Estimated by a model fitted to DFT

| Crystal | Theory | Remark | Work of separation W_sep [J m-2] |
|---|---|---|---|
| I-42d CaGeN2(001) on Fm-3m TmN(100) | ML-predicted r²SCAN+rVV10 | - | 1.5 |
| Pm-3m LaZn(110) on Fm-3m Li2Te(110) | ML-predicted r²SCAN+rVV10 | this method failed a lab check: work of separation | 0.8 |